Values estimated by a neural network

ML-r²SCAN+rVV10 run on non-crystalline B–Si–O–N (25.4 at.% B, 16.9 at.% Si, 28.8 at.% O and 28.8 at.% N) (remark: a learned potential made the glass) finished: material density = 2.23 g/cc
ML-r²SCAN+rVV10 run on non-crystalline GeTeSe (atomic ratio Ge:Te:Se = 22:53:25) (remark: a learned potential made the glass) finished: material density = 5.05 g/cc
ML-r²SCAN+rVV10 run on non-crystalline Ta–Sc–O (27.1 at.% Ta, 2 at.% Sc and 70.8 at.% O) (remark: a learned potential made the glass) finished: material density = 7.36 g/cc
ML-r²SCAN+rVV10 run on amorphous Pt54La46 oxide (remark: a learned potential made the glass) finished: material density = 7.28 g/cc
ML-r²SCAN+rVV10 run on non-crystalline Ti–Hf–Al–O (25.2 at.% Ti, 6.7 at.% Hf, 1.7 at.% Al and 66.4 at.% O) (remark: a learned potential made the glass) finished: material density = 5.14 g/cc
ML-r²SCAN+rVV10 run on non-crystalline GaGe (atomic ratio Ga:Ge = 28:72) (remark: a learned potential made the glass) finished: material density = 5.39 g/cc
ML-r²SCAN+rVV10 run on non-crystalline SiS (atomic ratio Si:S = 35:65) (remark: a learned potential made the glass) finished: material density = 2.05 g/cc
ML-r²SCAN+rVV10 run on non-crystalline Si–Ti–Mg–O (26.2 at.% Si, 5.8 at.% Ti, 2 at.% Mg and 66 at.% O) (remark: a learned potential made the glass) finished: material density = 2.43 g/cc
ML-r²SCAN+rVV10 run on amorphous Hf64C18Al18 oxide (remark: a learned potential made the glass) finished: material density = 7.56 g/cc
ML-r²SCAN+rVV10 run on non-crystalline NiAsTe (atomic ratio Ni:As:Te = 6:61:33) (remark: a learned potential made the glass) finished: material density = 5.23 g/cc
ML-r²SCAN+rVV10 run on non-crystalline Al–Ti–Pb–W–O (16.4 at.% Al, 11.5 at.% Ti, 6.3 at.% Pb, 3 at.% W and 62.8 at.% O) (remark: a learned potential made the glass) finished: material density = 4.90 g/cc
ML-r²SCAN+rVV10 run on non-crystalline In–Ga–Ge–O (24.4 at.% In, 11.4 at.% Ga, 3.5 at.% Ge and 60.7 at.% O) (remark: a learned potential made the glass) finished: material density = 6.25 g/cc
ML-r²SCAN+rVV10 run on non-crystalline Nb–Hf–Ta–O (18.1 at.% Nb, 7.7 at.% Hf, 3.9 at.% Ta and 70.3 at.% O) (remark: a learned potential made the glass) finished: material density = 5.74 g/cc
ML-r²SCAN+rVV10 run on non-crystalline Si–Al–Ba–O (23.4 at.% Si, 9 at.% Al, 3.6 at.% Ba and 64 at.% O) (remark: a learned potential made the glass) finished: material density = 2.74 g/cc
ML-r²SCAN+rVV10 run on non-crystalline LaGeS (atomic ratio La:Ge:S = 19:48:33) (remark: a learned potential made the glass) finished: material density = 4.88 g/cc
ML-r²SCAN run on amorphous Cu15B31Al40P14 (remark: a learned potential made the glass) finished: material density = 3.99 g/cc
ML-r²SCAN+rVV10 run on non-crystalline In–Nb–Ta–O (19.9 at.% In, 13 at.% Nb, 1.4 at.% Ta and 65.8 at.% O) (remark: a learned potential made the glass) finished: material density = 6.05 g/cc
ML-r²SCAN+rVV10 run on amorphous Zr52Si48 oxynitride with 33% N (remark: a learned potential made the glass) finished: material density = 4.25 g/cc
ML-r²SCAN+rVV10 run on non-crystalline In–Ge–O (23.9 at.% In, 13.4 at.% Ge and 62.7 at.% O) (remark: a learned potential made the glass) finished: material density = 6.04 g/cc
ML-r²SCAN+rVV10 run on non-crystalline Nb–Si–Sr–O–N (17.6 at.% Nb, 9.3 at.% Si, 7.6 at.% Sr, 56.4 at.% O and 9.2 at.% N) (remark: a learned potential made the glass) finished: material density = 4.20 g/cc
ML-r²SCAN+rVV10 run on non-crystalline Ba–Al–Si–O (32.7 at.% Ba, 6.8 at.% Al, 5.9 at.% Si and 54.6 at.% O) (remark: a learned potential made the glass) finished: material density = 5.04 g/cc
ML-r²SCAN+rVV10 run on non-crystalline Zr–Ta–Hf–O (17.1 at.% Zr, 9.8 at.% Ta, 4.8 at.% Hf and 68.3 at.% O) (remark: a learned potential made the glass) finished: material density = 6.95 g/cc
ML-r²SCAN+rVV10 run on non-crystalline Hf–Y–Si–O (13.5 at.% Hf, 13.5 at.% Y, 8.5 at.% Si and 64.4 at.% O) (remark: a learned potential made the glass) finished: material density = 6.24 g/cc
ML-r²SCAN run on a-NbSc (atomic ratio Nb:Sc = 82:18) (remark: a learned potential made the glass) finished: material density = 7.20 g/cc
ML-r²SCAN+rVV10 run on non-crystalline Zr–La–Mg–O–N (19.8 at.% Zr, 17.1 at.% La, 1.9 at.% Mg, 49.6 at.% O and 11.6 at.% N) (remark: a learned potential made the glass) finished: material density = 5.76 g/cc
ML-r²SCAN+rVV10 run on non-crystalline La–Zr–O (33 at.% La, 5.8 at.% Zr and 61.2 at.% O) (remark: a learned potential made the glass) finished: material density = 6.12 g/cc
ML-r²SCAN run on a-WNbZr (atomic ratio W:Nb:Zr = 61:30:9) (remark: a learned potential made the glass) finished: material density = 14.11 g/cc
ML-r²SCAN run on a-ZrTiNiCr (atomic ratio Zr:Ti:Ni:Cr = 73:11:9:7) (remark: a learned potential made the glass) finished: material density = 6.48 g/cc
ML-r²SCAN+rVV10 run on non-crystalline GeTeSe (atomic ratio Ge:Te:Se = 46:40:14) (remark: a learned potential made the glass) finished: material density = 5.32 g/cc
ML-r²SCAN+rVV10 run on non-crystalline AsTe (atomic ratio As:Te = 21:79) (remark: a learned potential made the glass) finished: material density = 5.57 g/cc
ML-r²SCAN+rVV10 run on non-crystalline Zn–W–Ga–O (15.5 at.% Zn, 11.9 at.% W, 8.6 at.% Ga and 64 at.% O) (remark: a learned potential made the glass) finished: material density = 5.73 g/cc
ML-r²SCAN+rVV10 run on non-crystalline Nb–Zr–P–O (12.4 at.% Nb, 12.1 at.% Zr, 5.8 at.% P and 69.7 at.% O) (remark: a learned potential made the glass) finished: material density = 4.38 g/cc